Estimates, from a fitted model

# ML-estimated atomic volume [Å³]; ML-estimated thermal conductivity [W/(m K)]
Ni(AuO2)2 (space group Fd-3m): 11.96 6.4
NaNiSH₄O₆F: 9.71 1.78
OSnP₂: 19.56 5.1
SrSiCO5: 11.76 2.16
LiGdP4O12: 12.40 2.78
Na2Ni2Au12O21: 12.69 4.02
In₂BiAu: 25.2 22.2
Pr₆Zr₂Se₇O₆ (space group P2₁/m, #11): 20.4 1.60
CaAs₂F₁₂: 14.36 1.61
NaBe₂BO₃Br₂: 16.86 2.84
BaY₂PdS₅: 22.7 1.56
SmIO: 24.8 2.85
F6HgSb: 15.68 1.17
La₅Bi₃: 33.5 2.39
Rb₃Al₄P₂O₈F₉: 13.29 1.80
Ag₂Pd(TeO₄)₂: 13.58 1.88
Na₇BaGd₂B₁₅O₃₀: 12.04 2.14
Ag2SnCdS4: 24.2 0.97
SiS2Br12: 33.4 0.74
Al₀.₆In₀.₄As: 24.6 7.4
KSrH6N3: 12.11 2.26
Ti₃Os: 15.90 19.9
NiH₄B₆N₂I₂: 14.77 2.99
CeMnO₃: 12.09 3.44